formula  symmetry  method  N(EF) with SOC [per eV per atom]
Ba2MgAu3Bi4  P-4m2  ML-r2SCAN+rVV10  0.172
Sn2Au2Mg2Sr  R-3m, #166  ML-r2SCAN  0.254